Surrogate-model predictions for possibly hypothetical materials (not simulated directly):

Calculations on the Nb-Rh-Cu-Ga compound NbRhCuGa in F-43m, cubic with ML-DFT-r2SCAN yield a maximum thin-film energy harvesting figure of merit of 1.88 GPa. Calculations on In0.125Al0.625Ga0.25N/Cd0.1875Zn0.8125O on ZnO(0001) with ML-HSE06 + SOC yield an estimated bandgap of the second layer of 2.00 eV.